Estimates for ideal, clean interfaces

P6/mmm LaGa2(0001) on Fd-3m LaRu2(111) | surrogate r2SCAN+rVV10 | ideal work of separation 2.9 J/m²
ZrB$_2$(0001)/TaC(100) interface | surrogate r2SCAN+rVV10 | ideal work of separation 3.8 J/m²
RbGeI$_3$(110)/Bi$_2$O$_2$Se(103) interface | surrogate r2SCAN+rVV10 | ideal work of separation 0.2 J/m²
Na(110) on TiB(101) (FeB structure) | surrogate r2SCAN+rVV10 (remark: this method has passed no lab check, and failed one on pairs that react) | ideal work of separation 1.3 J/m²
NdTe(100)/ThN(111) interface | surrogate r2SCAN+rVV10 | ideal work of separation 1.7 J/m²
Al(111) deposited on brookite-type TiO$_2$(001) | surrogate r2SCAN+rVV10 (remark: this method failed a lab check: a work of adhesion's change between two substrates) | ideal work of separation 1.3 J/m²
Nb$_2$AlC(10$\bar{1}$0)/NiBr$_2$(0001) interface | surrogate r2SCAN+rVV10 (remark: this method failed a lab check: work of separation) | ideal work of separation 0.6 J/m²
Cu$_2$SnS$_3$(010)/Cu$_2$GeS$_3$(010) interface | surrogate r2SCAN+rVV10 | ideal work of separation 1.3 J/m²
I4/mmm ZrAl3(101) on P21/c ZnAs2(010) | surrogate r2SCAN+rVV10 (remark: this method failed a lab check: work of separation) | ideal work of separation 1.9 J/m²
TiS$_2$(0001)/MgMoN$_2$(0001) interface | surrogate r2SCAN+rVV10 | ideal work of separation 2 J/m²
Hf$_3$Si$_2$(110)/bcc W(110) interface | surrogate r2SCAN+rVV10 | ideal work of separation 5.3 J/m²
ZrSi$_2$(010)/MgSe$_2$(110) interface | surrogate r2SCAN+rVV10 (remark: this method failed a lab check: work of separation) | ideal work of separation 2.4 J/m²
Cr$_2$AlC(0001)/HfSe$_2$(0001) interface | surrogate r2SCAN+rVV10 (remark: this method failed a lab check: work of separation) | ideal work of separation 1.6 J/m²
SiSe$_2$(010)/cubic SrZrO$_3$(110) interface | surrogate r2SCAN+rVV10 | ideal work of separation 0.4 J/m²
TiAl$_3$(001)/SrHg(100) interface | surrogate r2SCAN+rVV10 | ideal work of separation 2.3 J/m²
Mo(110) deposited on zinc blende-type SiC(110) | surrogate r2SCAN+rVV10 (remark: this method failed its lab check) | ideal work of separation 4 J/m²